# Learned estimates of DFT results for materials that may not exist (not calculations)

When Zn2Cu7(AsO4)6 [P-1, no. 2] is calculated with ML-DFT (r2SCAN), the electron effective mass m* is 12.4 mₑ.
When Cs4U2V2Cl10O5 [Pmma, no. 51] is calculated with ML-r²SCAN+U, the electron effective mass m* is 28 mₑ.
We ran ML-r²SCAN+rVV10 on Li2PbBr2Cl2 [C2/m, no. 12] and found that its electron effective mass m* is 0.70 mₑ.
We ran ML-r²SCAN+rVV10 on C13H15F3Sb2OS [P21] and found that its electron effective mass m* is 4.4 mₑ.
We ran ML-r²SCAN+rVV10 on InAsSe3 [Pmn2_1, no. 31] and found that its electron effective mass m* is 0.33 mₑ.
We ran ML-DFT (r2SCAN) on MnMoO4 [P2/c] and found that its electron effective mass m* is 2.8 mₑ.
We ran ML-DFT (r2SCAN) on Na2SrCeO4 [P2/m] and found that its electron effective mass m* is 36 mₑ.
We ran ML-HSE06 + spin-orbit coupling on Bi4Te3O3 [Cm, no. 8] and found that its electron effective mass m* is 0.246 mₑ.
When BeAlTiO4 [Pnma] is calculated with ML-r²SCAN+rVV10, the electron effective mass m* is 5.1 mₑ.
When HgAu3I3 [C2/m] is calculated with ML-r²SCAN+rVV10, the electron effective mass m* is 0.46 mₑ.
When Mn8Zn9Pb7F48 [P-3m1, no. 164] is calculated with ML-r²SCAN+U, the electron effective mass m* is 0.80 mₑ.
We ran ML-DFT (r2SCAN) on RbInH2 [Pnma, no. 62] and found that its electron effective mass m* is 0.35 mₑ.
When C13H9Cl2N5O2S [P-1] is calculated with ML-r²SCAN+rVV10, the electron effective mass m* is 7.5 mₑ.
We ran ML-DFT (r2SCAN) on Cd8Zn23CoTe32 [P-42m, no. 111] and found that its electron effective mass m* is 0.62 mₑ.
We ran ML-r²SCAN+rVV10 on Cs2HgSe2 [Pbam, no. 55] and found that its electron effective mass m* is 0.51 mₑ.
When Ba3BeIrO6 [R-3c] is calculated with ML-DFT (r2SCAN), the electron effective mass m* is 6.7 mₑ.
We ran ML-DFT (r2SCAN) on Ga11Nb3O24 [P1] and found that its electron effective mass m* is 2.37 mₑ.
We ran ML-r²SCAN+rVV10 on MgS2O6·6H2O [P-1, no. 2] and found that its electron effective mass m* is 0.55 mₑ.
When CaMgSi2Ge2S4O6 [P-1, no. 2] is calculated with ML-DFT (r2SCAN), the electron effective mass m* is 0.57 mₑ.
When CsTb2AlAg8S9 [C2/m] is calculated with ML-r²SCAN+rVV10, the electron effective mass m* is 0.34 mₑ.
We ran ML-r²SCAN+rVV10 on Zn4TeS3 [P-43m, no. 215] and found that its electron effective mass m* is 0.186 mₑ.
When tin selenide (SnSe) [P-1, no. 2] is calculated with ML-r²SCAN+rVV10, the electron effective mass m* is 0.244 mₑ.
We ran ML-r²SCAN+rVV10 on Si6H5Se3BaS [P2_1, no. 4] and found that its electron effective mass m* is 0.97 mₑ.
When TcTaO4 [P2/c, no. 13] is calculated with ML-DFT (r2SCAN), the electron effective mass m* is 1.68 mₑ.
We ran ML-r²SCAN+rVV10 on Zn24TeSe21O2 [Aem2, no. 39] and found that its electron effective mass m* is 0.146 mₑ.
When DyPtF7 [R-3m, no. 166] is calculated with ML-DFT (r2SCAN), the electron effective mass m* is 2.9 mₑ.
When Sc3Cr4In8CoO24 [P4_2/m, no. 84] is calculated with ML-r²SCAN+U, the electron effective mass m* is 0.87 mₑ.
When calcium orthostannate (Ca2SnO4) [Pccn, no. 56] is calculated with ML-DFT (r2SCAN), the electron effective mass m* is 0.43 mₑ.
When Sr3HfZr2O9 [P-3m1, no. 164] is calculated with ML-DFT (r2SCAN), the electron effective mass m* is 0.64 mₑ.
When AuCoCeS3 [P2_1/m, no. 11] is calculated with ML-DFT (r2SCAN), the electron effective mass m* is 11.4 mₑ.
We ran ML-hybrid DFT (HSE06) on Te2Se3 [R-3, no. 148] and found that its electron effective mass m* is 0.34 mₑ.
When BMo2RuO6 [R-3c] is calculated with ML-r²SCAN+U, the electron effective mass m* is 6.6 mₑ.